Estimates, from a fitted model

Columns: ML-estimated elastic constant c11 [GPa]; ML-estimated shear modulus G [GPa]; ML-estimated Debye temperature [K]; ML-estimated fusion temperature [K]
Tl3AsSe2.76S0.24 = 29.9, 5.7, 105, 582
SrZn₃Te₄ = 65, 18.8, 199, 1321
NaCu₁.₅₁Fe₀.₄₉O₄ = 111, 28.6, 359, 966
GaCu₂Pt = 205, 56, 301, 1227
Mn₂Re = 312, 114, 399, 1873
NiFe₁.₉Al₀.₁O₄ = 270, 67, 549, 1749
Ca3Ni2O5 = 224, 70, 497, 2052
K₃NaW₀.₁Cr₁.₉O₈ (P3̄m1) = 59, 16.1, 312, 1038
SmMn(CO₃)₂ = 208, 43.9, 450, 1375
Y₂S₂.₈P₀.₂ = 121, 36.7, 339, 1853
ErV₆Pt₆ = 329, 86, 337, 1867
Gd3V3GePb3O17 = 126, 36.0, 321, 1430
Tl₄HgCl₆ = 30.6, 7.4, 116, 566
ZnMoF6 = 50.0, 22.5, 311, 916
Na₃Hg₂I₅Br₂ = 21.5, 5.2, 104, 565
TeO = 57, 24.0, 221, 919